Note: every value here is a machine-learned estimate of the named method's result; none was calculated or measured. Some random noise has been added.

System: the Ag-on-Te substitution and the V_Mo defect side by side in monolayer MoTe2 (remark: all defects neutral); functional: ML-predicted HSE06; pairwise binding energy: 1.6 eV.
If you need the pair binding energy (energy of the isolated neutral defects minus that of the neutral pair) for a pair of adjacent defects in rutile GeO2 comprising the Mn_i defect and P at a site normally held by Ge, ML-predicted HSE06 gives about 1.42 eV.
The ML-predicted HSE06 value of the binding energy for the 1NN complex of Si occupying one Ge site with N at a site normally held by O in rutile GeO2 (remark: all defects neutral) is 0.0 eV.
Evaluating the defect-pair binding energy (all species neutral, positive for attraction) for 3C-SiC containing Mn on the Si sublattice and substitutional P on the C site as nearest neighbours with ML-predicted HSE06 gives about 2.8 eV.
Within ML-predicted HSE06, the binding energy (drop in energy from two distant neutral defects to one neutral pair) for O substituting for N and P occupying one Al site on neighbouring sites in wurtzite AlN comes to 0.27 eV.
